| crystal | space group | system | functional | result |
|---|---|---|---|---|
| cubic MgFeZnSn | No. 216 | - | ML-r²SCAN | bulk modulus K 77 GPa |
| monoclinic PuGaCl4 | No. 15 | - | ML-HSE06 | estimated energy gap 2.84 eV |
| BaFe2(P2O7)2 | R3m | at 300 K | ML-r2SCAN+U | isotopically pure lattice thermal conductivity 2.18 W m⁻¹ K⁻¹ |
| InGaAs2(001)–ScPd2Ga interface | - | - | ML-r²SCAN | interfacial energy per unit area (γ_int) 0.45 J/m2 |